MgAl2Se4(0001) with a Mo2N(001) overlayer by ML-r2SCAN+rVV10 => dipole potential step across the interface 0.28 eV